Output of a DFT surrogate for possibly hypothetical materials (not simulated directly).

rhombohedral Ba$_3$Y$_5$ZrIn$_7$ (R$\bar{3}$m, No. 166) / ML-r2SCAN meta-GGA / formation energy -0.48 eV/atom